# Estimates from a network trained on simulations for real and hypothetical materials (not calculations)

Ti5W8O22 (P63/m), S on O's site | ML-r2SCAN with HSE06 band edges (remark: further charges may be stable) | (+/0) level relative to the valence band maximum: 0.25 eV
interface of In<sub>0.875</sub>Ga<sub>0.125</sub>As<sub>0.8125</sub>Sb<sub>0.1875</sub> with InAs on a (001) InAs substrate | ML-HSE06 with spin–orbit coupling (remark: this method failed a lab check) | valence-band offset (In<sub>0.875</sub>Ga<sub>0.125</sub>As<sub>0.8125</sub>Sb<sub>0.1875</sub> minus InAs): 0.20 eV
W (Im-3m), dilute Ag solute | ML-r2SCAN | solution enthalpy referenced to the pure solute element: 2.68 eV
Dy3GaO6 (Cmc21) | ML-HSE06 | static dielectric constant ε<sub>0</sub>: 13.2
OSi<sub>3</sub> (I4/mmm), V<sub>Si</sub><sup>0</sup> center, Si-rich conditions | ML-r2SCAN | formation energy E<sub>f</sub>: 1.76 eV
Sr<sub>3</sub>La<sub>4</sub>Mg<sub>2</sub>Zn<sub>27</sub> (P2/c) | ML-r2SCAN | ρ(300 K): 63 uOhm cm
RuNbS4 (Cmmm), (010) surface | ML-r2SCAN+rVV10 | surface energy: 0.21 J/m²
Ag<sub>3</sub>NbTe<sub>2</sub>Se<sub>2</sub> (Cmm2) | ML-r2SCAN and r2SCAN+rVV10 | high-frequency dielectric constant: 6.43
AlP/In0.625Ga0.375As0.4375P0.5625 on GaAs(001) | ML-HSE06 with spin–orbit coupling (remark: this method failed a lab check) | conduction-band offset (In<sub>0.625</sub>Ga<sub>0.375</sub>As<sub>0.4375</sub>P<sub>0.5625</sub> minus AlP): 0.11 eV
Ta<sub>9</sub>SnGe<sub>2</sub>N<sub>10</sub> (P-62m) | ML-r2SCAN, from the Fermi surface | average unscreened plasma frequency: 3.50 eV
Cr(110) on MoSi2(101) (molybdenum disilicide structure) | ML-r2SCAN+rVV10 (remark: this method failed a lab check) | interface separation energy: 4.22 J/m²
TaMgGe<sub>4</sub> (F222) | ML-HSE06 | predicted band gap E<sub>g</sub>: 0.00 eV
Ni<sub>3</sub>Mo/amorphous Al<sub>2</sub>O<sub>3</sub>, with 2 O/nm² at the interface | ML-r2SCAN (remark: a learned potential made the glass; this method failed a lab check) | effective gate work function φ<sub>m</sub>,eff: 4.71 eV
ZrAuCd (Pnma) | ML-r2SCAN | ΔH<sub>f</sub>: -0.41 eV atom⁻¹
a-Sc<sub>0.77</sub>Cu<sub>0.11</sub>Si<sub>0.12</sub> | ML-r2SCAN (remark: a learned potential made the glass; the modulus is about 15% above a fully relaxed glass's) | tensile modulus: 65 GPa
Na<sub>2</sub>BaHfO<sub>4</sub> (I-42m) | ML-HSE06 | predicted band gap E<sub>g</sub>: 5.14 eV
Cu<sub>2</sub>Cr<sub>3</sub>NbSe<sub>8</sub> (P222<sub>1</sub>) | ML-r2SCAN | predicted band gap E<sub>g</sub>: 0.00 eV
Ge<sub>2</sub>Pt<sub>4</sub>Se<sub>3</sub>S<sub>3</sub> (P-1) | ML-r2SCAN+rVV10 | isotope-pure κ<sub>ph</sub> at T = 300 K, averaged over directions (BTE, r2SCAN): 13.0 W/m-K
amorphous As54Si10Se36 | ML-r2SCAN+D3 (remark: a learned potential made the glass) | E<sub>form</sub>: -0.05 eV atom⁻¹
PrIClF (R3m) | ML-r2SCAN+rVV10 | ΔH<sub>f</sub>: -2.99 eV atom⁻¹
GdCu<sub>2</sub>Mg (P2<sub>1</sub>) | ML-r2SCAN | plasma frequency ω<sub>p</sub>: 2.84 eV
La<sub>10</sub>Al<sub>6</sub>In<sub>5</sub>Ga<sub>4</sub> (Pmm2) | ML-r2SCAN | bulk modulus B: 57 GPa
BaPb<sub>2</sub>O<sub>5</sub> (1 3 3) (Cmce), from the bulk band edges | ML-r2SCAN | IP: 6.26 eV
RbTmZnF<sub>6</sub> (Imma) | ML-PBE0 (remark: without LO-TO splitting) | highest Γ-point phonon frequency: 558 1/cm